Surrogate-model predictions

Q: What does ML-HSE06 give for substitutional Si on the Hf site and an interstitial F atom on neighbouring sites in polar orthorhombic HfO2?
A: The binding energy (positive if they attract) (Si_Hf(0) + F_i(-1) → Si_Hf–F_i(-1)) is 0.8 eV.

Task: estimate the ML-predicted HSE06 result for the nearest-neighbour configuration of Ti substituting for Ga and a single Sb atom replacing Ga in beta-Ga2O3 in C2/m.
Answer: binding energy (positive if they attract) (Sb_Ga(+2) + Ti_Ga(+1) → Sb_Ga–Ti_Ga(+3)) -0.62 eV

Q: What does ML-estimated HSE06 give for the Cr_i-Cu_i complex in cubic Sc2O3 (remark: shallow levels aren't counted)?
A: The transition level above valence band (+4/+3) is 1.69 eV.

Q: What does ML-predicted HSE06 give for a nearest-neighbor pair of Nb substituting for Zr and In substituting for Zr in monoclinic ZrO2?
A: The binding energy, neutral complex from neutral partners is 3.5 eV.

Task: estimate the estimated HSE06 result for a B_In substitution next to phosphorus at an indium site in ZB InP.
Answer: binding energy of the +2 complex 0.02 eV

Task: estimate the ML-HSE06 result for Be on the Si site paired with Be substituting for Si in HfSiO4 in I41/amd.
Answer: binding energy (positive if they attract) (Be_Si(-1) + Be_Si(0) → Be_Si–Be_Si(-1)) 1.44 eV

Q: What does ML-HSE06 give for the Hf_Ge-S_O pair in quartz-type GeO2?
A: The binding energy (positive if they attract) (Fermi level at the host's own trapped hole's level) is 1.46 eV.

Q: What does ML-estimated HSE06 give for Mg on Si's site next to Nb on Si's site in α-quartz SiO2?
A: The binding energy (positive if they attract) (Mg_Si(-1) + Nb_Si(+1) → Mg_Si–Nb_Si(0)) is 1.81 eV.

Task: estimate the estimated r2SCAN result for diffusing Sn interstitials carrying total charge 0 in TiO2 (rutile).
Answer: migration energy 1.18 eV

Task: estimate the ML-estimated HSE06 result for a nearest-neighbor pair of tantalum in place of one zinc atom and silver replacing a zinc atom in wurtzite ZnO (remark: shallow levels aren't counted).
Answer: ε(+2/+1) referenced to the valence band edge 2.15 eV

Task: estimate the ML-predicted HSE06 result for Ti on Sn's site next to interstitial Co in rutile SnO2.
Answer: fixed-charge binding energy (q = +1) 0.29 eV

Task: estimate the surrogate HSE06 result for Fe at a site normally held by Ga immediately neighbouring Ni on the Ga sublattice in wurtzite GaN (remark: shallow levels aren't counted).
Answer: 0/-1 charge-state transition energy above the VBM 1.14 eV

Q: What does ML-predicted HSE06 give for an extra Fe atom between lattice sites paired with Te on the Si sublattice at nearest-neighbour distance in silicon?
A: The pair binding energy for a Fermi level at the valence band's top is -0.6 eV.

Task: estimate the ML-predicted HSE06 result for the Ni_i defect with Be on the Al sublattice as its nearest neighbour in wurtzite AlN.
Answer: binding energy for E_F pinned at the conduction band's bottom 0.49 eV

Task: estimate the estimated HSE06 result for the Fe_i defect next to Sr at a site normally held by Ga in zinc-blende GaP in F-43m.
Answer: binding energy of the 0 complex 0.64 eV

Q: What does ML-HSE06 give for Hf on the Ca site paired with a Ca vacancy in the -2 charge state in fluorite CaF2?
A: The activation energy for migration is 2.61 eV.

Task: estimate the ML-predicted HSE06 result for one Re atom in place of a host Si atom in the first coordination shell of an interstitial Cr atom in sinoite (Si2N2O) (remark: shallow levels aren't counted).
Answer: -2/-3 thermodynamic level (from VBM) 6.59 eV

Q: What does estimated HSE06 give for a pair made of an interstitial vanadium atom and the Si vacancy in beta-trisilicon tetranitride?
A: The pair binding energy (energy released on pairing) for p-type limit, EF = Ev is 3.54 eV.

Task: estimate the ML-estimated HSE06 result for the Ni_Al-Zn_Al pair in α-Al2O3 (remark: shallow levels aren't counted).
Answer: ε(-1/-2) referenced to the valence band edge 2.61 eV

Task: estimate the surrogate HSE06 result for Y at a site normally held by Ga paired with substitutional S on the As site at nearest-neighbour distance in zinc-blende GaAs.
Answer: binding energy (positive if they attract) (S_As(+1) + Y_Ga(0) → S_As–Y_Ga(+1)) 0.33 eV

Q: What does ML-HSE06 give for an extra Cl atom between lattice sites in the first coordination shell of the H_i defect in diamond-cubic Ge?
A: The pair binding energy for a Fermi level at mid-gap is 1.24 eV.

Q: What does ML-HSE06 give for Li on Zr's site next to Y on Hf's site in Hf0.5Zr0.5O2 in hafnia's polar orthorhombic form, with Hf and Zr in alternate (001) planes?
A: The pair binding energy for a Fermi level at mid-gap is -0.33 eV.

Task: estimate the ML-r2SCAN result for substitutional Bi on the Si sublattice diffusing with a Si vacancy [+1] in SiC in F-43m (3C).
Answer: migration enthalpy 6.46 eV

Task: estimate the ML-predicted r2SCAN result for Ba migration by the vacancy mechanism in BeO in P63mc (wurtzite, on Be's site, paired with a vacancy of Be, charge -2).
Answer: activation energy for migration 2.67 eV